YZn3N3 (P6_3/mmc), Mg_{Y} center / ML-r2SCAN with HSE06 band edges (remark: further charges may be stable) / transition level above valence band (0/-1) 0.02 eV
Zr2TiN4 (Fd-3m), Nb_{Zr} center / ML-r2SCAN with HSE06 band edges (remark: further charges may be stable) / transition level above valence band (0/-1) 1.82 eV